Machine-learning estimates, not calculations

At the surrogate hybrid DFT (HSE06) level, diffusion of interstitial arsenic in C in Fd-3m, cubic (diamond-cubic, 3+ charge state) shows a migration barrier of 3.26 eV.
At the ML-DFT (r2SCAN) level, diffusion of interstitial aluminum in SrTiO3 in I4/mcm, tetragonal (tetragonal, 3+ charge state) shows a migration barrier of 0.82 eV.
At the ML-DFT (r2SCAN) level, diffusion of interstitial silicon in AlAs in F-43m, cubic (zinc-blende, 1- charge state) shows a migration barrier of 0.96 eV.
At the ML-DFT (r2SCAN) level, migration of the Hf_Cd–v_Cd pair in CdTe in F-43m, cubic (zinc-blende, neutral charge state) shows a migration barrier of 1.38 eV.
According to ML-DFT (r2SCAN), Ba migration by the vacancy mechanism in ZrO2 in P21/c (monoclinic, on Zr's site, paired with a vacancy of Zr, charge -6) has a migration barrier of 2.91 eV.
According to ML-predicted DFT (r2SCAN), diffusion of interstitial silver in GaP in F-43m, cubic (zinc-blende, 2+ charge state) has a migration barrier of 0.53 eV.
At the ML-predicted hybrid DFT (HSE06) level, diffusion of interstitial ruthenium in MoS2 in P6_3/mmc, hexagonal (bulk 2H, 1+ charge state) shows a migration barrier of 1.33 eV.
According to surrogate DFT (r2SCAN), I migration by the vacancy mechanism in AlN in P63mc (wurtzite, on N's site, paired with a vacancy of N, charge +1) has a migration barrier of 5.06 eV.
At the ML-estimated DFT (r2SCAN) level, diffusion of interstitial fluorine in Sc2O3 in Ia-3, cubic (bixbyite, 1+ charge state) shows a migration barrier of 2.19 eV.
At the surrogate hybrid DFT (HSE06) level, diffusion of interstitial carbon in MgO in Fm-3m, cubic (rock-salt, 2- charge state) shows a migration barrier of 2.27 eV.
At the ML-hybrid DFT (HSE06) level, diffusion of interstitial aluminum in SiO2 in P3_221, trigonal (α-quartz, 1- charge state) shows a migration barrier of 1.19 eV.
According to estimated DFT (r2SCAN), Fe migration by the interstitial mechanism in TiO2 in P42/mnm (rutile, charge +2) has a migration barrier of 0.95 eV.
According to ML-DFT (r2SCAN), diffusion of interstitial yttrium in SiC in P6_3mc, hexagonal (4H, 3+ charge state) has a migration barrier of 2.7 eV.
According to ML-predicted hybrid DFT (HSE06), Mn migration by the vacancy mechanism in Si in Fd-3m (diamond-cubic, on Si's site, paired with a vacancy of Si, charge +2) has a migration barrier of 1.56 eV.
According to ML-DFT (r2SCAN), diffusion of interstitial yttrium in ZnO in P6_3mc, hexagonal (wurtzite, 3+ charge state) has a migration barrier of 1.13 eV.
At the estimated DFT (r2SCAN) level, diffusion of interstitial platinum in Cu2O in Pn-3m, cubic (cuprite, 1+ charge state) shows a migration barrier of 0.87 eV.